Formula  Symmetry  Method  Remark  Result
amorphous As5Ge6Te89  -  ML-r2SCAN+rVV10  a learned potential made the glass  Young's modulus E 18.9 GPa
C9H17NO3  P-1  ML-HSE06 with spin-orbit coupling where it matters, over all directions  -  effective mass of electrons 4.9 m0